Machine-learning estimates for known or invented materials (not simulated directly):

orthorhombic Au2 Be1 Se4 Si1 in I222, No. 23, point defect Si_{Be}, in the growth that favours it most by ML-r2SCAN with HSE06 band edges (remark: further charges may be stable) => formation energy with Fermi level in mid gap 1.8 eV
Ga3AlP4 in I-42m, interstitial Ni by an ML model of the study of a defect (r2SCAN, against HSE06's band edges) (remark: further charges may be stable) => defect's formation energy in mid-gap, under the growth that favours it 1.7 eV
cubic La2 O7 Pt2 in Fd-3m, No. 227, point defect O_{i} by an ML model of the study of a defect (r2SCAN, against HSE06's band edges) (remark: further charges may be stable) => defect's formation energy in mid-gap, under the growth that favours it 2.2 eV
triclinic Dy15 O25 Tl1 in P1, No. 1, point defect H_{i}, in the growth that favours it most by ML-r2SCAN with HSE06 band edges (remark: further charges may be stable) => formation energy with Fermi level in mid gap 0.4 eV
MgSn2B2O8 in P-1, Mg on B's site, in the growth that favours it most by ML-r2SCAN with HSE06 band edges (remark: further charges may be stable) => formation energy with Fermi level in mid gap 1.8 eV
La4Hf3O12 in P-1, interstitial La, in the growth that favours it most by ML-r2SCAN with HSE06 band edges (remark: further charges may be stable) => formation energy with Fermi level in mid gap 0.6 eV
hexagonal Cs1 F1 Mo1 O3 in P-6, No. 174, point defect V_{Cs} by an ML model of the study of a defect (r2SCAN, against HSE06's band edges) (remark: further charges may be stable) => defect's formation energy in mid-gap, under the growth that favours it 1.2 eV
rhombohedral ordered ZnSe0.75S0.25 in R3m, No. 160, point defect Al_{Zn}, in the growth that favours it most by ML-r2SCAN with HSE06 band edges (remark: further charges may be stable) => formation energy with Fermi level in mid gap -0.2 eV
CaLaFeO4 in P4/nbm, Mn on Ca's site, in the growth that favours it most by ML-r2SCAN with HSE06 band edges (remark: further charges may be stable) => formation energy with Fermi level in mid gap 1.0 eV
cubic ordered Ga0.875Al0.125Sb in F-43m, No. 216, point defect In_{Sb}, in the growth that favours it most by ML-r2SCAN+rVV10 with HSE06 band edges (remark: further charges may be stable) => formation energy with Fermi level in mid gap 1.1 eV
triclinic ordered Ga1.5Al0.5O3 in P-1, No. 2, point defect Co_{Ga}, in the growth that favours it most by ML-r2SCAN with HSE06 band edges (remark: further charges may be stable) => formation energy with Fermi level in mid gap 0.5 eV
orthorhombic Al2 K1 P3 Zn1 in Ama2, No. 40, point defect Si_{P}, in the growth that favours it most by ML-r2SCAN with HSE06 band edges (remark: further charges may be stable) => formation energy with Fermi level in mid gap 1.1 eV
hexagonal indium monoselenide in P6_3/mmc, No. 194, point defect H_{i} by an ML model of the study of a defect (r2SCAN+rVV10, against HSE06's band edges) (remark: further charges may be stable) => defect's formation energy in mid-gap, under the growth that favours it 1.7 eV
monoclinic germanium phosphide in C2/m, No. 12, point defect Ni_{i} by an ML model of the study of a defect (r2SCAN+rVV10, against HSE06's band edges) (remark: further charges may be stable) => defect's formation energy in mid-gap, under the growth that favours it 1.4 eV
Y3ONS2 in C2/m, Ge on S's site, in the growth that favours it most by ML-r2SCAN with HSE06 band edges (remark: further charges may be stable) => formation energy with Fermi level in mid gap 2.6 eV
monoclinic Ga2 In4 Mg5 S24 V4 in C2/m, No. 12, point defect Vac_{Mg} by an ML model of the study of a defect (r2SCAN+rVV10, against HSE06's band edges, with one trapped carrier's self-interaction removed) (remark: further charges may be stable) => defect's formation energy in mid-gap, under the growth that favours it 1.5 eV
columbite-type magnesium niobate, point defect Ho_{Mg}, in the growth that favours it most by ML-r2SCAN with HSE06 band edges (remark: further charges may be stable) => formation energy with Fermi level in mid gap -0.7 eV
SrCaSe2 in P4/nmm, Dy on Ca's site, in the growth that favours it most by ML-r2SCAN+rVV10 with HSE06 band edges (remark: further charges may be stable) => formation energy with Fermi level in mid gap -1.0 eV
rhombohedral zinc oxide in R3m, No. 160, point defect Li_{Zn}, in the growth that favours it most by ML-r2SCAN with HSE06 band edges (remark: further charges may be stable) => formation energy with Fermi level in mid gap 0.8 eV
tetragonal As1 Ba1 F1 Zn1 in P4/nmm, No. 129, point defect Al_{i}, in the growth that favours it most by ML-r2SCAN with HSE06 band edges (remark: further charges may be stable) => formation energy with Fermi level in mid gap 2.8 eV
tetragonal Cs2 Cu1 P1 S2 in I-4m2, No. 119, point defect Cu_{Cs}, in the growth that favours it most by ML-r2SCAN with HSE06 band edges (remark: further charges may be stable) => formation energy with Fermi level in mid gap 1.4 eV
tetragonal ordered Cd0.5Zn0.5SiP2 in I-4, No. 82, point defect Se_{P} by an ML model of the study of a defect (r2SCAN, against HSE06's band edges) (remark: further charges may be stable) => defect's formation energy in mid-gap, under the growth that favours it 0.7 eV
tetragonal As2 Mg1 Sn1 in I-42d, No. 122, point defect Ce_{Mg}, in the growth that favours it most by ML-r2SCAN+rVV10 with HSE06 band edges (remark: further charges may be stable) => formation energy with Fermi level in mid gap 1.8 eV
monoclinic Cu2 S2 Se2 Si1 Zn1 in C2, No. 5, point defect Li_{Zn}, in the growth that favours it most by ML-r2SCAN with HSE06 band edges (remark: further charges may be stable) => formation energy with Fermi level in mid gap -0.2 eV
trigonal titanium disulfide in P-3m1, No. 164, point defect N_{S}, in the growth that favours it most by ML-r2SCAN+rVV10 with HSE06 band edges (remark: further charges may be stable) => formation energy with Fermi level in mid gap 1.3 eV
monoclinic Cd2 Te3 Zn1 in Cc, No. 9, point defect V_{Cd}, in the growth that favours it most by ML-r2SCAN+rVV10 with HSE06 band edges (remark: further charges may be stable) => formation energy with Fermi level in mid gap 1.0 eV
orthorhombic Hg1 P14 Pb1 in Pnma, No. 62, point defect Bi_{P}, in the growth that favours it most by ML-r2SCAN with HSE06 band edges (remark: further charges may be stable) => formation energy with Fermi level in mid gap 0.5 eV
rhombohedral Cu1 Ga1 O7 Ru1 V2 in R-3m, No. 166, point defect Mg_{Ga}, in the growth that favours it most by ML-r2SCAN with HSE06 band edges (remark: further charges may be stable) => formation energy with Fermi level in mid gap -0.2 eV
monoclinic ordered AgGaTe1.5S0.5 in C2, No. 5, point defect In_{S} by an ML model of the study of a defect (r2SCAN+rVV10, against HSE06's band edges) (remark: further charges may be stable) => defect's formation energy in mid-gap, under the growth that favours it 1.9 eV
rhombohedral In6 O12 W1 in R-3, No. 148, point defect Be_{i} by an ML model of the study of a defect (r2SCAN, against HSE06's band edges, with one trapped carrier's self-interaction removed) (remark: further charges may be stable) => defect's formation energy in mid-gap, under the growth that favours it -0.8 eV
monoclinic Gd1 N3 W1 in C2/c, No. 15, point defect W_{Gd}, in the growth that favours it most by ML-r2SCAN with HSE06 band edges (remark: further charges may be stable) => formation energy with Fermi level in mid gap 1.8 eV
orthorhombic scandium aluminate in Pnma, No. 62, point defect Zr_{Sc}, in the growth that favours it most by ML-r2SCAN with HSE06 band edges (remark: further charges may be stable) => formation energy with Fermi level in mid gap -0.7 eV